# A fitted model's guesses for real and hypothetical materials

When amorphous Co62Fe19B19 is calculated with ML-r2SCAN (remark: a learned potential made the glass), the density ρ is 8.16 g/cm^3.

We ran ML-r²SCAN+rVV10 on amorphous Hf54Cu46 oxide (remark: a learned potential made the glass) and found that its density ρ is 8.31 g/cm^3.

We ran ML-r²SCAN+rVV10 on amorphous In71Mg20As6W3 oxide (remark: a learned potential made the glass) and found that its density ρ is 6.24 g/cm^3.

When amorphous (SiO2)0.756(B2O3)0.163(TiO2)0.081 is calculated with ML-r²SCAN+rVV10 (remark: a learned potential made the glass), the density ρ is 2.18 g/cm^3.

When amorphous La61Si30Al9 oxynitride with 48% N is calculated with ML-r²SCAN+rVV10 (remark: a learned potential made the glass), the density ρ is 5.38 g/cm^3.

We ran ML-r²SCAN+rVV10 on amorphous (ZrO2)0.604(Bi2O3)0.183(HfO2)0.213 (remark: a learned potential made the glass) and found that its density ρ is 7.24 g/cm^3.

When amorphous (Ga2O3)0.307(ZrO2)0.458(WO3)0.235 is calculated with ML-r²SCAN+rVV10 (remark: a learned potential made the glass), the density ρ is 5.52 g/cm^3.

We ran ML-r²SCAN+rVV10 on amorphous Si42Te26S32 (remark: a learned potential made the glass) and found that its density ρ is 3.00 g/cm^3.

When amorphous In13Ge22Se65 is calculated with ML-r²SCAN+rVV10 (remark: a learned potential made the glass), the density ρ is 4.62 g/cm^3.

When amorphous (SiO2)0.452(In2O3)0.19(BaO)0.357 is calculated with ML-r²SCAN+rVV10 (remark: a learned potential made the glass), the density ρ is 4.79 g/cm^3.

When amorphous In74P26 oxide is calculated with ML-r²SCAN+rVV10 (remark: a learned potential made the glass), the density ρ is 5.74 g/cm^3.

When amorphous Y27Co16B30Hf27 is calculated with ML-r2SCAN (remark: a learned potential made the glass), the density ρ is 8.06 g/cm^3.

We ran ML-r²SCAN+rVV10 on amorphous (BaO)0.59(PbO)0.41 (remark: a learned potential made the glass) and found that its density ρ is 6.59 g/cm^3.

We ran ML-r²SCAN+rVV10 on amorphous As23Sb11Si66 (remark: a learned potential made the glass) and found that its density ρ is 3.88 g/cm^3.

When amorphous Sn91Si5In4 oxide is calculated with ML-r²SCAN+rVV10 (remark: a learned potential made the glass), the density ρ is 6.37 g/cm^3.

When amorphous Al59N21B20 oxide is calculated with ML-r²SCAN+rVV10 (remark: a learned potential made the glass), the density ρ is 3.08 g/cm^3.